Estimates from a network trained on simulations for materials that may not exist (not first-principles results).

formula & space group & system & functional & surface energy [J/m²] \\
\hline
(100) orthorhombic TmRuO$_2$ surface & Amm2, orthorhombic & - & ML-r2SCAN & 1.31 \\
Cs2Cu2PaS4 & C2/m & (110) surface & ML-r2SCAN+rVV10 & 0.50 \\
(131) orthorhombic BaIrGa$_2$ surface & Cmmm, orthorhombic & - & ML-r2SCAN & 0.82 \\
(201) tetragonal Hg$_3$TeS$_2$ surface & P4$_2$/mnm, tetragonal & - & ML-r2SCAN+rVV10 & 0.27 \\
Ta3SiN & Cmcm & (100) surface & ML-r2SCAN & 2.66 \\
(010) triclinic ZrC$_7$O$_{16}$ surface & P1, triclinic & - & ML-r2SCAN & 0.39 \\
LaNbO3 & Fd-3m & (111) surface & ML-r2SCAN & 1.18 \\
(20$\bar{2}$1) hexagonal Y$_3$La surface & P6$_3$/mmc, hexagonal & - & ML-r2SCAN & 0.93 \\
TmMg7B16 & P6/mmm & (10-10) surface & ML-r2SCAN & 2.05 \\
(111) cubic Ti$_4$Ta$_7$MoRe$_3$Al surface & Fm$\bar{3}$m, cubic & - & ML-PBEsol & 2.78 \\
(11$\bar{2}$1) hexagonal Hf$_6$OsSb$_2$ surface & P$\bar{6}$2m, hexagonal & - & ML-r2SCAN & 1.68 \\
(010) monoclinic C$_{12}$H$_8$Br$_2$S surface & Pc, monoclinic & - & ML-r2SCAN & 0.03 \\
(011) orthorhombic ScRuNOF$_6$ surface & Imm2, orthorhombic & - & ML-r2SCAN & 0.32 \\
(100) tetragonal MnFe$_6$RuRhPt surface & P4mm, tetragonal & - & ML-r2SCAN & 2.28 \\
K2InGaSn4 & P-1 & (010) surface & ML-r2SCAN & 0.45 \\
(131) orthorhombic YCo$_2$GeC surface & Cmcm, orthorhombic & - & ML-r2SCAN+rVV10 & 1.96 \\